Estimates, from a fitted model

ML-estimated elastic modulus [GPa]
Zr0.51Nb0.49C0.94 | 465
Nb0.52Cr0.48 | 184
Yb3NbO7 | 197
Ni2C | 189
Mn3BN | 272
BaGd2Fe2O7 | 177
V2Rh3O3F7 | 88
DyWN2 (Pnma, #62) | 356
Ti0.54Ta0.22V0.216Cr0.024C | 477
Er2Ti | 70
LiNi6P4 | 157
Be2OsOF6 | 54
Tm0.9Ho0.1 | 70
Mg3As1.5Al0.392Ga0.098Te0.01 | 75
Eu6Mn2HN6 | 115